Within ML-r2SCAN, Hf8Sn7O32N (Fmmm) is found to have an electronic dielectric constant of 4.92.
A neutral vacant Tl site in CdMgAgTlS4 (P2221) (in the thallium-rich limit) was studied in ML-r2SCAN, where its energy of formation equals 3.52 eV.
the GaN/a-Ta0.6Ge0.4O1.67N0.42 interface was studied in ML-r2SCAN with hybrid band edges (remark: a learned potential made the glass; this method failed a lab check), where its conduction-band offset (Ta0.6Ge0.4O1.67N0.42 minus GaN) equals 1.07 eV.
Within ML-r2SCAN, BaScAg2W4 (R-3m) is found to have a plasma energy of 3.37 eV.
Within ML-HSE06, WPuRb3F12 (P-1) is found to have an electronic dielectric constant of 2.16.
Si on V's site in Sr2VN3 (C2/c) (in the growth that favours it most) was studied in ML-r2SCAN with HSE06 band edges (remark: further charges may be stable), where its defect formation energy with EF halfway between the VBM and CBM equals 0.28 eV.
Within ML-r2SCAN, the In2CuP3(010) surface (Cc) is found to have a surface energy of 0.72 J/m².
A neutral vacant Ca site in AuCu9Ca2 (Cmmm) (in the calcium-rich limit) was studied in ML-r2SCAN, where its energy of formation equals 2.87 eV.
Within ML-r2SCAN+rVV10, glassy PTeSiOx (P:Te:Si = 55:33:12) (remark: a learned potential made the glass) is found to have an E_form of -1.92 eV per atom.
P-3m1 PtSe2(0001) on P42/mnm MgF2(100) was studied in ML-r2SCAN+rVV10 (remark: this method failed a lab check), where its W_sep equals 0.22 J/m².
Within ML-r2SCAN, the AlFeGd3S7(10-10) surface (P63) is found to have a r2SCAN-calculated oxygen adsorption energy ΔE_O of -0.15 eV.
Within ML-r2SCAN, a Sb3Ti/a-SiO2 gate stack (remark: a learned potential made the glass; this method failed a lab check) is found to have a metal gate effective work function of 4.36 eV.
AlN(11-20) with a MgTiO3(01-12) overlayer was studied in ML-r2SCAN+rVV10 (remark: this method failed a lab check), where its W_sep equals 3.48 J/m².
glassy Al-O-N (N/(N+O) = 0.14) was studied in ML-r2SCAN (remark: a learned potential made the glass), where its DC dielectric constant equals 8.8.
glassy AlZrNbOx (Al:Zr:Nb = 53:34:13) was studied in ML-r2SCAN (remark: a learned potential made the glass), where its DC dielectric constant equals 15.7.
monoclinic Ga2O3(100) with a CuGaTe2(110) overlayer was studied in ML-r2SCAN+rVV10 (remark: this method failed a lab check), where its W_sep equals 0.31 J/m².
Within ML-r2SCAN with HSE06 band edges, a Ca interstitial in Y2Ca3O6 (P63/mmc) (at the chemical potential limit most favorable to the defect) (remark: further charges may be stable) is found to have a defect formation energy with EF halfway between the VBM and CBM of -0.66 eV.
monolayer MoS2 on Rh(110) was studied in ML-r2SCAN+rVV10 with HSE06 band edges (remark: this method failed a lab check), where its n-type SBH equals 0.85 eV.
Within ML-r2SCAN, the Au–Fe antisite pair in Au3Fe4 (C2/m) (charge: 0) is found to have an E_f (close antisite pair) of 0.12 eV.
Within ML-r2SCAN+U and HSE06, ordered Ba0.5Sr3.5Mn3B3CO15 (P-1) is found to have a static εr of 12.3.
Within ML-r2SCAN and r2SCAN+rVV10, LiMg2(SO3)2(OH)·H2O (P-1) is found to have an electronic dielectric constant of 2.56.
Na3NbO(HF2)F5 (C2/c) was studied in ML-HSE06, where its electronic dielectric constant equals 2.00.
CaLiAs (P4/nmm) was studied in ML-G0W0 with spin-orbit coupling, where its estimated energy band gap equals 1.97 eV.
the junction between Ba0.5Sr0.5Sn0.5Ti0.5O3 and BiScO3 grown on SrTiO3(001) was studied in an ML model of a dielectric-dependent hybrid with spin–orbit coupling (remark: this method failed a lab check), where its conduction-band offset (BiScO3 minus Ba0.5Sr0.5Sn0.5Ti0.5O3) equals -0.43 eV.
The Ti–Nb antisite pair in Ti7Nb6 (P3m1) (charge: 0) was studied in ML-r2SCAN, where its E_f (close antisite pair) equals -0.20 eV.
Within ML-r2SCAN, the Ga3Zn2P8O26(010) surface (P2) is found to have a surface energy of 0.58 J/m².
Within ML-r2SCAN+rVV10, glassy ZrSiYOx (Zr:Si:Y = 47:27:26) (remark: a learned potential made the glass) is found to have an E_form of -3.53 eV per atom.
Within ML-r2SCAN+rVV10, amorphous Zn54As35Ta11 oxide (remark: a learned potential made the glass) is found to have an E_form of -1.87 eV per atom.
double-layer TaCoTe2 was studied in ML-r2SCAN+rVV10 (remark: this method failed a lab check), where its work of separation W_sep equals 0.372 J/m².
Ti(0001)/BeAl2O4(100) was studied in ML-r2SCAN+rVV10 with HSE06 band edges, where its n-type SBH equals 4.00 eV.
the CaHCl(001)/BaTe(100) heterointerface was studied in ML-r2SCAN+rVV10 with HSE06 band edges, where its valence-band offset (CaHCl minus BaTe) equals -2.62 eV.
Within ML-HSE06 with spin–orbit coupling, the junction between MgSe1−xTex (x = 0.75) and MgSe1−xTex (x = 0.25) grown on GaSb(110) (remark: this method failed a lab check) is found to have a conduction-band offset (MgSe0.75Te0.25 minus MgSe0.25Te0.75) of -0.41 eV.